Estimates, from a fitted model

ML-estimated in-plane lattice constant [Å]
OsHf6S2 (#189) = 7.40
HgAlF6 (#148) = 5.016
Mo2ScRbO8 (#164) = 5.653
PbHf0.24Ti0.76Fe0.006O3 (P4mm) = 3.855
Zr2.86N2.34O1.66 (#220) = 6.34
Ca2As3Pb3BrO12 (P63/m) = 9.47
Lu0.4Er0.6VO4 (#141) = 7.12
PbMo0.95W0.05O4 (#88) = 5.461